Estimated by a model fitted to DFT

Formula, System, Method, Binding energy (positive if they attract) (between neutral defects) [eV]
4H-SiC, vacancy on the C sublattice with the Bi_C substitutional defect as its nearest neighbour, estimated HSE06, 3.01